Estimates, from a fitted model

Columns: ML-estimated static relative permittivity; ML-estimated total thermal conductivity [W/(m K)]; ML-estimated bulk modulus B [GPa]
Sr<sub>2</sub>CaSi<sub>2</sub>S<sub>7</sub> | 10.0, 1.1, 45
Rb<sub>2</sub>MnO<sub>3</sub> | 8.9, 1.6, 48
AgN6O12Cl | 5.4, 1.3, 15
Hf3ZrAg2S2O15 | 15.8, 1.5, 110
Yb<sub>4</sub>Sc<sub>2</sub>TiSe<sub>2</sub>O<sub>9</sub> | 24.0, 2.4, 130
YFe2TaO6 | 20.5, 2.5, 160
BeAlCHO<sub>5</sub> | 5.9, 4.7, 90
KGe<sub>2</sub>N<sub>3</sub>O<sub>4</sub> | 6.1, 2.9, 33
Mg<sub>0.65</sub>Zn<sub>0.35</sub>SiN<sub>2</sub> | 9.5, 11, 190
ScCuTe<sub>2</sub> | 20.0, 2.0, 47
P<sub>0.95</sub>As<sub>0.05</sub>I<sub>3</sub> | 7.6, 0.78, 8
Eu3TaP3O (Pnma) | 19.2, 1.9, 63
YbErO<sub>3</sub> | 19.2, 3.7, 160
CaCoGaO<sub>4</sub> | 11.4, 3.9, 140
Cs<sub>2</sub>AgP (Cmcm, No. 63) | 12.2, 0.77, 18
Cs<sub>4</sub>IrS<sub>4</sub> | 7.4, 0.67, 18
Ca<sub>4</sub>ZnRe<sub>2</sub>O<sub>12</sub> (R-3m, No. 166) | 18.8, 1.8, 120
Sr4Sb2O | 22.5, 1.1, 46
Cd3HfO9Sr2Ti | 32.2, 1.2, 130
YbVSnS6 | 21.5, 1.8, 48
Ba<sub>4</sub>CoAl<sub>10</sub>H<sub>7</sub>O<sub>24</sub> | 9.2, 2.1, 80
Nb<sub>2</sub>O<sub>15</sub>Sr<sub>5</sub>V<sub>2</sub> | 17.0, 1.3, 80
ErGa<sub>3</sub>B<sub>4</sub>O<sub>12</sub> | 11.6, 4.9, 180
Tl3AsO3 (R3m) | 16.9, 0.77, 27
BaI<sub>3</sub>Br<sub>3</sub> | 7.1, 0.43, 11
Sr<sub>2</sub>FeSi<sub>2</sub>O<sub>7</sub> | 8.7, 2.1, 100
Pr<sub>2</sub>MnCuO<sub>6</sub> | 21.0, 2.5, 150
K<sub>3</sub>TbAs<sub>2</sub>O<sub>8</sub> | 9.8, 1.9, 51
NdOsVO<sub>6</sub> | 19.0, 3.0, 120
ScInO<sub>3</sub> (Ia-3, No. 206) | 13.4, 12, 190
CeLaNbO<sub>6</sub> | 24.7, 2.5, 120
Mg<sub>4</sub>Nb<sub>2</sub>S<sub>9</sub> | 15.5, 1.7, 62